According to ML-DFT-HSE06, K5ClF4 (C2/m) has a predicted direct band gap of 7.14 eV.
At the ML-DFT-HSE06 level, FrB3O5F2H2 (P1) shows a predicted direct band gap of 7.62 eV.
According to ML-r2SCAN+rVV10, Rb3Tl5Br8 (R-3m) has a predicted direct band gap of 3.10 eV.
According to ML-DFT-HSE06, NiCu2VSrO4F9 (P-1) has a predicted direct band gap of 1.87 eV.
At the ML-r2SCAN+rVV10 level, Bi4SiO7 (P-3m1) shows a predicted direct band gap of 0.90 eV.
At the ML-DFT-HSE06 level, RuCaF5 (Cc) shows a predicted direct band gap of 2.64 eV.
At the ML-DFT-HSE06 level, Ca2PbGeN4 (C2/m) shows a predicted direct band gap of 1.77 eV.
At the ML-r2SCAN+rVV10 level, LaBrF8 (P-1) shows a predicted direct band gap of 4.17 eV.
At the ML-DFT-r2SCAN level, Ca2CdO2Cl2 (C2/m) shows a predicted direct band gap of 4.23 eV.
According to ML-HSE06+D3, HgAgKGeS2 (Cc) has a predicted direct band gap of 2.08 eV.
At the ML-DFT-HSE06 level, Rb5TiO5H (C2/m) shows a predicted direct band gap of 4.53 eV.
According to ML-DFT-HSE06, K4GeF6 (R-3c) has a predicted direct band gap of 5.79 eV.
According to ML-DFT-HSE06, C16H20MgMo6N6O22 (P-1) has a predicted direct band gap of 3.72 eV.
At the ML-DFT-HSE06 level, La2Na9N5 (P6_3mc) shows a predicted direct band gap of 1.58 eV.
At the ML-DFT-HSE06 level, KNa3(SO3)2 (F222) shows a predicted direct band gap of 6.08 eV.
At the ML-r2SCAN+rVV10 level, H30C25N6O4 (P-1) shows a predicted direct band gap of 2.52 eV.
According to ML-DFT-HSE06, Ho6Sc2Se3S9 (P63/mmc) (remark: 4f levels left out) has a predicted direct band gap of 2.18 eV.
At the ML-DFT-HSE06 level, InTl3K2Cl6 (C2/m) shows a predicted direct band gap of 3.07 eV.
At the ML-DFT-r2SCAN level, Os2CdRa3O9 (P-3m1) shows a predicted direct band gap of 1.34 eV.
At the ML-DFT-HSE06 level, CoBaRbH6 (F-43m) shows a predicted direct band gap of 4.19 eV.
According to ML-DFT-r2SCAN, Sr3RuO5 (P-1) has a predicted direct band gap of 0.40 eV.
According to ML-r2SCAN+rVV10, ordered Cd0.75Zn0.25Se (P-43m) has a predicted direct band gap of 1.17 eV.
According to ML-r2SCAN+rVV10, Sm2ZnSiN4 (Pmmn) (remark: 4f levels left out) has a predicted direct band gap of 1.51 eV.
According to ML-HSE06+D3, HgBSbSe (R3m) has a predicted direct band gap of 0.89 eV.